Predictions of a model fitted to DFT for possibly hypothetical materials:

Compound	Symmetry	Case	Theory	Remark	Result
Ga7BN8	Cm	Zn-for-Ga substitution (ZnGa)	ML-r2SCAN with HSE06 band edges	further charges may be stable	(0/1-) acceptor level above the valence band 0.68 eV
C4H4S4O8	P-1	-	ML-r2SCAN+rVV10	-	CBM effective mass 4.2 m0
glassy LaYBaOxNy (La:Y:Ba = 51:38:11, O:N = 81:19)	-	-	ML-r2SCAN with HSE06's shift	a learned potential made the glass; this method failed a lab check	predicted Tauc-plot optical bandgap 3.08 eV
amorphous SiO2–HfO2 dielectric stack incorporating a layer of La–V–O with cation fractions of 50% La and 50% V	-	-	ML-r²SCAN	a learned potential made the glass; this method failed a lab check; the HfO2 is largely crystalline	threshold voltage shift -0.386 V
LiNbO3(11−20)–Na(110) interface	-	-	ML-r2SCAN+rVV10 with HSE06 band edges	-	n-type Schottky barrier 0.30 eV
NbZn3/Ga2AsP(110) contact	-	-	ML-r2SCAN with HSE06 band edges	this method failed a lab check	n-type Schottky barrier 1.01 eV
VFeB2	I41/amd	-	ML-r2SCAN, quasi-harmonic to first order	-	mean linear thermal expansion coefficient at 300 K from r2SCAN 6.2 ppm/°C
cubic ZnGa2O4(110)/monoclinic V2O5(001) interface	-	-	ML-r2SCAN+rVV10 with HSE06 band edges	-	VBO (film − the substrate) 1.37 eV
SrAcAl3O7	Cmm2	neutral Sr-site vacancy (VSr), in the strontium-rich limit	ML-r²SCAN	-	E_form 10.94 eV
yttrium sulfide	Pnma	temperature: 300 K	ML-r²SCAN	-	monoisotopic lattice thermal conductivity 3.21 W/(m·K)
MgGe4N2S4O8F12	P21/c	(100) surface, from the bulk band edges	ML-HSE	-	ionisation energy 9.39 eV
Mg0.1875Cd0.125Zn0.6875O/Zn0.8125Mg0.1875O interface on GaN(0001)	-	-	ML-HSE06 with spin–orbit coupling	this method failed a lab check	VBO (first layer − the second layer) 0.03 eV
Sr2RuPdGa6	R-3m	-	ML-r²SCAN	-	free-carrier plasma frequency 2.65 eV
Pd(100)/monolayer phosphorene	-	-	ML-r2SCAN+rVV10	-	unrelaxed W_sep 3.11 J/m2
P3121 Te(10-10) on Fm-3m MgO(100)	-	-	ML-r2SCAN+rVV10	this method failed a lab check	work of separation (WoS) 0.34 J/m2
Ce3Fe2Ge7(151) surface	Cmmm	-	ML-r²SCAN	-	adsorption energy of COOH calculated with the r²SCAN functional -1.90 eV